Estimates, from a fitted model

Columns: ML-estimated thermal conductivity [W m⁻¹ K⁻¹]; ML-estimated Young's modulus E [GPa]; ML-estimated shear modulus μ [GPa]
TeCl: 1.1 20.2 7.9
Sr0.8Tl2Cd0.2GeS4: 0.47 35.7 14.2
In$_2$Sr$_5$Se$_6$: 1.1 58 23.3
Mg$_{1.92}$Ti$_{0.416}$Si$_{0.624}$O$_4$: 3.6 214 84
Li$_{0.5}$Ni$_{0.5}$Sb: 24 85 32.9
Sr$_{0.22}$La$_{0.78}$Fe$_{0.75}$Ni$_{0.25}$O$_3$: 3.1 185 73
KC$_{11}$N$_{15}$: 6.2 20.8 8.2
CoTbS$_3$: 2.3 118 47.2
SnLaPt$_2$: 17 108 38.5
PS$_2$: 4.2 22.1 8.8
Cu3NbS2.89Se1.11: 2.9 65 26.5
FeSb$_{0.8}$As$_{0.2}$: 2.3 154 61
ZnS$_{0.07}$O$_{0.93}$: 14 113 42.9
ZrNa$_2$TeO$_6$: 3.7 211 86
CuAsSe$_3$: 1.5 38.8 15.1
Bi$_2$Li$_3$F$_6$Cl$_3$: 0.9 51 20.2
Mg2InTaO6: 5.1 224 86
CeSbTe$_2$O: 0.73 54 21.3
selane (H$_2$Se): 4.2 11.1 4.39
MnCuSe$_2$: 6.8 39.4 14.8
GaMg$_3$Sb$_3$: 2.3 52 20.2
EuCsSe$_2$O$_8$: 2.3 45.7 17.6
ZrLi$_2$SeO$_6$: 3.6 192 77
Ag$_{0.97}$Au$_{0.03}$: 360 86 31.0
BH$_5$NPd: 3.1 32.0 12.3
ZnSb$_{0.95}$La$_{0.05}$S$_3$: 1.0 44.3 17.7
Pb$_4$SnAg$_2$Ba: 11 44.9 16.5
AgSmTe2 (Fm-3m): 0.8 56 22.0
BiBeAu: 18 69 25.5
SiCu$_2$: 71 144 53
B₃Cu₄ErO₁₀: 3.1 123 46.6
MnGeTe$_3$: 1.2 39.2 15.6